Machine-learning estimates.

OsTa–HfO₂ interface, with 4.5 interfacial O atoms per nm² by ML-r2SCAN (remark: a learned potential made the glass; this method failed a lab check) => effective work function 4.31 eV